Q: What does ML-DFT-r2SCAN give for B4 Mn12 P3 (#131)?
A: The E(lowest non-FM order) − E(FM) is -45 meV per magnetic atom.

Task: estimate the ML-r2SCAN+rVV10 result for La16Sn4Po3Sb8Te (P4/mmm).
Answer: dip reflectivity R_dip 34.0 %

Q: What does ML-DFT-r2SCAN give for MoCo4In3 intermetallic (#146)?
A: The D(EF) is 0.500 per eV per atom.

Task: estimate the ML-DFT-r2SCAN result for the strontium nickel cobalt germanide SrNiCoGe (#160) (remark: probably metallic, and in good metals electrons carry most of the heat).
Answer: minimum lattice thermal conductivity 0.724 W/m-K

Q: What does ML-r2SCAN+rVV10 and r2SCAN give for the sodium iron arsenide Na3FeAs2 (#15)?
A: The hole-polaron binding energy Eb is 26.9 meV.

Task: estimate the ML-DFT-r2SCAN result for Mg3AgAu intermetallic (#12).
Answer: solar absorptivity of the opaque material 18.6 %

Q: What does ML-r2SCAN+rVV10 and r2SCAN give for SI2 (C2)?
A: The summed IR intensity ΣI_IR is 226 km/mol.

Q: What does ML-DFT-r2SCAN give for the titanium uranium nitride Ti3UN4 (#65)?
A: The ρ is 8.37 g/cc.